compound  method  φBn [eV]
Fe(110)/SnO2(101) stack  ML-r²SCAN+rVV10 with HSE06 band edges  -0.20
Ir(001) on NaTaO3(120) (orthorhombic perovskite structure)  ML-r²SCAN+rVV10 with HSE06 band edges  0.86
Pt3Sn(111)/SrF2(111) stack  ML-r²SCAN+rVV10 with HSE06 band edges  4.11
Na(110)/Na2O(110) stack  ML-r²SCAN+rVV10 with HSE06 band edges  0.38
Au(111)/Li2SiO3(100) stack  ML-r²SCAN+rVV10 with HSE06 band edges  4.54
In(101)/diamond-type C(110) stack  ML-r²SCAN+rVV10 with HSE06 band edges  4.10
Ir(001)/Ta3N5(110) stack  ML-r²SCAN+rVV10 with HSE06 band edges  0.77
Mo(110)/layered boron nitride-type BN(0001) stack  ML-r²SCAN+rVV10 with HSE06 band edges  2.71
Ag(111) on ZnAl2O4(001) (spinel structure)  ML-r²SCAN+rVV10 with HSE06 band edges  2.54
Ti(0001)/tetragonal zirconia-type ZrO2(101) stack  ML-r²SCAN+rVV10 with HSE06 band edges  1.14
Bi(0001) on La2SiO5(−101) (X1 oxyorthosilicate structure)  ML-r²SCAN+rVV10 with HSE06 band edges  3.26
Ta(110)/NaCl(001) stack  ML-r²SCAN+rVV10 with HSE06 band edges  2.13
W(110)/KMgF3(110) stack  ML-r²SCAN+rVV10 with HSE06 band edges  3.19
CuAu(101) on La2SiO5(100) (X1 oxyorthosilicate structure)  ML-r²SCAN+rVV10 with HSE06 band edges  3.19
Re(0001) on BaO-ended BaZrO3(001) (cubic perovskite structure)  ML-r²SCAN+rVV10 with HSE06 band edges  1.52
Fe(110)/polar orthorhombic hafnia-type HfO2(110) stack  ML-r²SCAN+rVV10 with HSE06 band edges  2.41
CuZn(110)/Li2SiO3(100) stack  ML-r²SCAN+rVV10 with HSE06 band edges  3.57
RuAl(110)/Hf-ended SrHfO3(010) stack  ML-r²SCAN+rVV10 with HSE06 band edges  2.53
Rh(001)/InTaO4(010) stack  ML-r²SCAN+rVV10 with HSE06 band edges  2.00
La(111)/ThO2(111) stack  ML-r²SCAN+rVV10 with HSE06 band edges  1.36
Rh(111) on SnO(001) (litharge structure)  ML-r²SCAN+rVV10 with HSE06 band edges  -0.06
Au(001) on Na2O(111) (antifluorite structure)  ML-r²SCAN+rVV10 with HSE06 band edges  2.60
Cu(111) on Zr-ended SrZrO3(010) (orthorhombic perovskite structure)  ML-r²SCAN+rVV10 with HSE06 band edges  2.06
Ag(001)/LiGaO2(010) stack  ML-r²SCAN+rVV10 with HSE06 band edges  1.82
CuAu(101)/tetragonal zirconia-type HfO2(101) stack  ML-r²SCAN+rVV10 with HSE06 band edges  2.52
Re(0001) on ScN(001) (rock salt structure)  ML-r²SCAN+rVV10 with HSE06 band edges  -0.24
Ni(001) on Ta2O5(100) (B-type pentoxide structure)  ML-r²SCAN+rVV10 with HSE06 band edges  0.99
Pd(001)/SrO(110) stack  ML-r²SCAN+rVV10 with HSE06 band edges  2.32
CuZn(110)/MgO(110) stack  ML-r²SCAN+rVV10 with HSE06 band edges  3.05
Bi(0001)/ZnTiO3(0001) stack  ML-r²SCAN+rVV10 with HSE06 band edges  2.25
Zr(0001)/MgF2(110) stack  ML-r²SCAN+rVV10 with HSE06 band edges  2.34
Tl(0001)/NaTaO3(001) stack  ML-r²SCAN+rVV10 with HSE06 band edges  0.10